Machine-learning estimates, not calculations

We ran estimated r2SCAN+rVV10 on P4/nmm BaZrN2(001) on Fm-3m NaI(100) and found that its work of separation is 0.3 J m⁻².
When a Nb3Te4 (10-10)/TiGa3 (112) junction is calculated with estimated r2SCAN+rVV10, the work of separation is 1.5 J m⁻².
We ran estimated r2SCAN+rVV10 on a LuIr2 (111)/TiAl3 (001) junction and found that its work of separation is 4.7 J m⁻².
When a fcc Co (111)/NiO (100) junction is calculated with estimated r2SCAN+rVV10 (remark: this method failed a lab check: work of separation), the work of separation is 1.2 J m⁻².
We ran estimated r2SCAN+rVV10 on a Ti2O (10-10)/SnO2 (101) junction (remark: this method failed a lab check: work of separation) and found that its work of separation is 6.5 J m⁻².
When a Zr3Te (100)/ZrRh3 (100) junction is calculated with estimated r2SCAN+rVV10, the work of separation is 4.2 J m⁻².
We ran estimated r2SCAN+rVV10 on a BiOF (001)/SrV2O6 (001) junction and found that its work of separation is 0.6 J m⁻².
When a LaTe (100)/Ag2MoO4 (110) junction is calculated with estimated r2SCAN+rVV10 (remark: this method failed a lab check: work of separation), the work of separation is 2 J m⁻².
When I4/mmm WSi2(110) on P21/c Pd7Se2(001) is calculated with estimated r2SCAN+rVV10, the work of separation is 3.1 J m⁻².
We ran estimated r2SCAN+rVV10 on a Zr5Si3 (0001)/ThNi2 (0001) junction and found that its work of separation is 4.3 J m⁻².
When a Ca2PI (0001)/PdP2O6 (210) junction is calculated with estimated r2SCAN+rVV10, the work of separation is 1.5 J m⁻².
When a ZrS (001)/Cd (0001) junction is calculated with estimated r2SCAN+rVV10, the work of separation is 0.6 J m⁻².
When P6/mmm TaB2(10-11) on P63/mmc NiAs(10-10) is calculated with estimated r2SCAN+rVV10, the work of separation is 1.8 J m⁻².
We ran estimated r2SCAN+rVV10 on Ta(110) on Ta-ended TaN(10−11) (tungsten carbide structure) (remark: this method has passed no lab check, and failed one on pairs that react) and found that its work of separation is 5 J m⁻².
When the interface between NiAl (110) and B-ended Ta2B (001) (CuAl2 structure) is calculated with estimated r2SCAN+rVV10 (remark: this method has passed no lab check, and failed one on pairs that react), the work of separation is 3.6 J m⁻².
When a ZrTe2 (0001)/Ba2BiSbO6 (10-11) junction is calculated with estimated r2SCAN+rVV10 (remark: this method failed a lab check: work of separation), the work of separation is 0.3 J m⁻².
When a TiSi (110)/TmNiSb (110) junction is calculated with estimated r2SCAN+rVV10 (remark: this method failed a lab check: work of separation), the work of separation is 2.2 J m⁻².
When a TiB (210)/ilmenite-type CaSnO3 (0001) junction is calculated with estimated r2SCAN+rVV10 (remark: this method failed a lab check: work of separation), the work of separation is 0.9 J m⁻².
We ran estimated r2SCAN+rVV10 on a TiW (111) [bcc (111)]/SrPd5 (10-10) junction and found that its work of separation is 5.1 J m⁻².
When a Pt3Ge (101)/PtSe2 (0001) junction is calculated with estimated r2SCAN+rVV10, the work of separation is 1.2 J m⁻².
We ran estimated r2SCAN+rVV10 on P63/mmc Be(10-10) on Fm-3m Pb(100) and found that its work of separation is 1.4 J m⁻².
When P6/mmm MgB2(10-10) on R-3c Al2O3(0001) is calculated with estimated r2SCAN+rVV10 (remark: this method failed a lab check: work of separation), the work of separation is 1.7 J m⁻².
When Fm-3m Ag(110) on P-4m2 Ga2AsP(112) [zincblende (110)] is calculated with estimated r2SCAN+rVV10 (remark: this method failed a lab check: work of separation), the work of separation is 1.2 J m⁻².
We ran estimated r2SCAN+rVV10 on a Zr (10-10)/PtSi (101) junction and found that its work of separation is 4.2 J m⁻².
We ran estimated r2SCAN+rVV10 on Ce(001) on WC-ended W2C(110) (ζ-Fe2N structure) (remark: this method has passed no lab check, and failed one on pairs that react) and found that its work of separation is 4.1 J m⁻².
When P4mm BaTiO3(210) on Fm-3m Li2Se(110) is calculated with estimated r2SCAN+rVV10, the work of separation is 0.9 J m⁻².
We ran estimated r2SCAN+rVV10 on a ScAl3 (100)/cubic ZrO2 (110) junction (remark: this method failed a lab check: work of separation) and found that its work of separation is 1.4 J m⁻².
We ran estimated r2SCAN+rVV10 on Sr(001) on TaN(10−11) (ε-TaN structure) (remark: this method has passed no lab check, and failed one on pairs that react) and found that its work of separation is 1.9 J m⁻².
We ran estimated r2SCAN+rVV10 on a Ni3P (110)/AgI (100) junction (remark: this method failed a lab check: work of separation) and found that its work of separation is 0.9 J m⁻².
When a ZnIn2Te4 (100)/FeSi (100) junction is calculated with estimated r2SCAN+rVV10, the work of separation is 1.1 J m⁻².
We ran estimated r2SCAN+rVV10 on a Hf2Si (001)/Nb (110) junction and found that its work of separation is 3.9 J m⁻².
We ran estimated r2SCAN+rVV10 on Fm-3m CoSi2(110) on P63/mmc Re(10-10) and found that its work of separation is 4.9 J m⁻².